Estimated by a model fitted to DFT

ε-GaSe(0001) covered by hexagonal LaGa2(0001); ML-r2SCAN+rVV10 (remark: this method failed a lab check: work of separation); work of separation W_sep 1.41 J m-2
Fm-3m Pt(110) on P4132 Mo3Al2C(110); ML-r2SCAN+rVV10; work of separation W_sep 5.78 J m-2
P6/mmm YCu5(11-21) on Fm-3m Co(111); ML-r2SCAN+rVV10; work of separation W_sep 3.33 J m-2
hexagonal Tc(0001) covered by L12-ordered CuAu3(100); ML-r2SCAN+rVV10; work of separation W_sep 3.82 J m-2
SiO2(100) (P4_12_12) covered by CsCl-type TiTc(110); ML-r2SCAN+rVV10 (remark: this method failed a lab check: work of separation); work of separation W_sep 2.6 J m-2
anti-K2NiF4-type Ca4Bi2O(001) covered by cubic YSe(100); ML-r2SCAN+rVV10 (remark: this method failed a lab check: work of separation); work of separation W_sep 0.51 J m-2
rhombohedral MoS2(0001) covered by rhombohedral Ni3S2(10-11); ML-r2SCAN+rVV10 (remark: this method failed a lab check: work of separation); work of separation W_sep 0.51 J m-2
P63/mmc Os(10-10) on Fm-3m Au(111); ML-r2SCAN+rVV10; work of separation W_sep 3.19 J m-2
fluorite-type PtIn2(111) covered by B2 SmRh(110); ML-r2SCAN+rVV10; work of separation W_sep 1.97 J m-2
monoclinic SrSiO3(11-1) covered by hexagonal HfB2(11-20); ML-r2SCAN+rVV10 (remark: this method failed a lab check: work of separation); work of separation W_sep 1.24 J m-2
columbite-type CaNb2O6(010) covered by marcasite-type NiSb2(010); ML-r2SCAN+rVV10 (remark: this method failed a lab check: work of separation); work of separation W_sep 0.47 J m-2
rhombohedral NaScO2(10-14) covered by cubic PtSn2(110); ML-r2SCAN+rVV10 (remark: this method failed a lab check: work of separation); work of separation W_sep 0.53 J m-2